Machine-learning estimates, not calculations

ML-estimated HSE06 gives the 1NN complex of the Hf_Zn substitutional defect with Cl at a site normally held by Te in ZnTe (F-43m) (remark: shallow levels aren't counted) an energy of the +3/+1 transition below the conduction band bottom of 1.4 eV.
surrogate HSE06 predicts that P on Si's site next to Re on Si's site in hafnon (HfSiO4) (remark: shallow levels aren't counted) has a CBM-referenced depth of ε(+3/+2) of 4.78 eV.
surrogate HSE06 gives the 1NN complex of the V_Ga defect with one Mo atom in place of a host Ga atom in β-Ga2O3 (remark: shallow levels aren't counted) a 0/-1 level below the conduction band minimum of 1.46 eV.
estimated HSE06 predicts that the Cd_Ca-Cd_Ca complex in fluorite CaF2 (remark: shallow levels aren't counted) has a transition level below conduction band (+1/0) of 8.13 eV.
ML-predicted HSE06 predicts that one Al atom in place of a host Y atom as a nearest neighbour of an extra Li atom between lattice sites in cubic Y2O3 (Ia-3) (remark: shallow levels aren't counted) has a depth of the +2/+1 level below the CBM of 4.97 eV.
ML-estimated HSE06 predicts that an extra Fe atom between lattice sites with the Cu interstitial as its nearest neighbour in wurtzite BeO (remark: shallow levels aren't counted) has a charge transition level (+3/+2) below the conduction band minimum of 6.69 eV.
ML-predicted HSE predicts that a vanadium interstitial defect complexed with a chlorine dopant on a nitrogen site in w-AlN (remark: shallow levels aren't counted) has a transition level (+4/+3) below E<sub>c</sub> of 3.63 eV.
surrogate HSE06 gives the Li_i-N_i pair in wurtzite GaN (remark: shallow levels aren't counted) a transition level below conduction band (+1/0) of 1.48 eV.
surrogate HSE06 predicts that a Co_i interstitial beside substitutional tantalum on the hafnium sublattice in HfO2 (Pca21) (remark: shallow levels aren't counted) has a -2/-3 level below the conduction band minimum of 0.79 eV.
ML-HSE06 predicts that substitutional Sb on the Si sublattice beside Al replacing a C atom in 4H-SiC (remark: shallow levels aren't counted) has a depth of the +2/+1 level below the CBM of 2.73 eV.
ML-estimated HSE06 gives a nearest-neighbor pair of a Cu interstitial and an O_C substitution in diamond (remark: shallow levels aren't counted) a transition level below conduction band (0/-1) of 2.1 eV.
ML-estimated HSE06 gives a complex of substitutional S on the O sublattice and Y on the Sc site in bixbyite Sc2O3 (remark: shallow levels aren't counted) a CBM-referenced depth of ε(+2/0) of 3.71 eV.
ML-estimated HSE06 gives the Ni interstitial in the first coordination shell of the H_i defect in diamond cubic Si (Fd-3m) (remark: shallow levels aren't counted) a depth of the +1/-1 level below the CBM of 0.51 eV.
ML-predicted HSE06 gives interstitial Co next to interstitial Mn in zinc-blende ZnS (remark: shallow levels aren't counted) a ε(+2/+1) measured down from the conduction band edge of 1.19 eV.
surrogate HSE06 predicts that the nearest-neighbour pair of Ti at a site normally held by B and a single N vacancy in hexagonal BN (remark: shallow levels aren't counted) has a CBM-referenced depth of ε(+1/0) of 3.37 eV.
ML-HSE06 predicts that a single Ge atom replacing Zr and Si substituting for Hf side by side in HfZrO4 (Pc) (an ordered alloy) (remark: shallow levels aren't counted) has a +2/+1 level below the conduction band minimum of 5.04 eV.
ML-estimated HSE06 gives O on As's site next to Si on Ga's site in In0.5Ga0.5As, with In and Ga in alternate (001) planes (the real alloy is mostly random) (remark: shallow levels aren't counted) a transition level below conduction band (+2/0) of 0.24 eV.
ML-estimated HSE06 gives La on the Si sublattice in the first coordination shell of a single Si interstitial in β-Si3N4 (remark: shallow levels aren't counted) a transition level below conduction band (+3/+2) of 5.6 eV.